Estimates, from a fitted model

ML-estimated compression modulus [GPa]
Rh(FeB)2 233
Br2O5 17.1
TbFe2Rh20 234
Si4Ir2O 202
Cu0.93Co0.07MnSb [F-43m] 64
Ca2LuTaO6 154
Y3VSb5 74
ErAgC 123
NiH5SeClO5 33.3
CaFeGa3 79
Zn3Bi2 46.4
Al2Cr3Si3O12 178
Li17Zn6Ag3 31.9
Hf0.94Dy0.06 103
LaB5.84C0.02 175
LaFZr [P4/nmm] 74
B4P5 138
SmFe0.2Ga0.8O3 188
Ag3P 81
Ba3Tb2C3O12 77
BAs4BrCl4O6 13.7
Sr2.9Ba0.1BiN 49.1
Bi2O6S 80
Bi2O 70